Estimates, from a fitted model

For each compound: ML-estimated band gap [electron volts]; ML-estimated formation enthalpy [eV per atom]; ML-estimated bulk modulus [GPa]; ML-estimated thermal conductivity [W/mK]
B(AgS)3 = 2.3 -0.24 34.9 0.485
Ba2Cd2PdSe6 = 1.4 -1.18 40.2 0.65
Ba0.98Ca0.02GdCl5 = 5.8 -2.76 36.1 1.02
SiBSe3 = 2.5 -0.40 34.4 3.74
K0.95Rb0.05ZrCuS3 = 1.5 -1.45 43.5 1.23
LuNbO3 = 1.3 -3.29 187 4.80
Ca3BiS4Cl = 2.1 -1.82 46.5 1.05
Be2Zn0.85Mg0.15Se3 = 3.8 -0.93 77 7.4